Estimated by a model fitted to DFT

Crystal, Functional, Remark, W_sep [J/m²]
tetragonal BPO4(100) covered by cubic NbN(100), surrogate r²SCAN+rVV10, this method failed a lab check: work of separation, 0.7
Pm-3n Nb3Te(110) on Fd-3m Mg2GeO4(110), surrogate r²SCAN+rVV10, this method failed a lab check: work of separation, 2.6
hexagonal CaAgP(10-10) covered by orthorhombic PtSi(100), surrogate r²SCAN+rVV10, this method failed a lab check: work of separation, 2.4
I-42d CuBSe2(101) on Pm-3m Rb3AuO(100), surrogate r²SCAN+rVV10, -, 0.9